compound & space group & case & method & remark & result \\
\hline
AgCaInS3 & Cm & at 300 K & ML-r2SCAN+rVV10 & - & lattice contribution to thermal conductivity in the isotopically pure limit 1.0 W/m·K \\
trigonal MgBr2(0001)/rhombohedral Ga2O3(0001) heterointerface & - & - & ML-r2SCAN+rVV10 with HSE06 band edges & - & hole barrier from the film into the substrate -0.6 eV \\
amorphous Ga–Ge–Te (15 at.% Ga, 58 at.% Ge and 27 at.% Te) & - & - & ML-hybrid DFT (HSE06) & a learned potential made the glass & estimated band gap E_g excluding band-tail states 1.5 eV \\
WIr3–Si(111) interface, with segregated B & - & - & ML-DFT (r2SCAN) & - & γ_int 0.2 J m⁻² \\